Estimates for ideal, clean interfaces

Crystal; Theory; Work of separation [J/m²]
rhombohedral ZnPtF6(01-12)/tetragonal Ba2PbO4(110) stack; surrogate r²SCAN+rVV10; 1.12
P63mc CdBr2(0001) [4H polytype] on R-3m RbLaSe2(0001); surrogate r²SCAN+rVV10; 0.17